# Approximate values from a learned model for materials that may not exist (not calculations)

crystal	space group	method	bulk modulus K [GPa]
Cd2Mg11S12	No. 15	ML-r2SCAN meta-GGA	70